Estimates, from a fitted model

# ML-estimated fusion temperature [kelvin]; ML-estimated Debye temperature [K]
As4Co6Li | 1300 380
Ag₃SbO₃ | 880 160
VI | 1300 170
Li₈TiO₆ | 1400 780
CoFBr | 950 220
Lu₁.₂Ga₀.₈O₃ | 2200 420
EuZnGeSe₄ | 1200 210
Rh₂NiSb | 1600 300
As₃Fe₃LaSb | 1400 320
SrWO₃ | 2100 440
Cs₈CeO₆ | 1000 150
ZrNi₂Bi₂Te₂ | 1200 170
Be₆P₁₉H₁₅S₄N | 710 350
SrLu₂Te₄ [No. 62] | 1700 180
GeH₄(NCl)₂ | 470 260
Sr₅N₃ | 1400 260
AuMo | 1800 310
TeHCl4Br | 340 140
TlBr₃ | 430 100
NiIr₃I₂Br₉ | 710 130
Rb5BaLaCl10 | 960 170
CBr2.945Cl0.155 | 300 130
Mg4Ta2S9 | 1500 310
Tb₂B₅ | 2600 580